Approximate values from a learned model for possibly hypothetical materials (not first-principles results)

When Pd9In2Ga (No. 123) is calculated with ML-DFT-r2SCAN, the heat of formation is -0.45 eV per atom.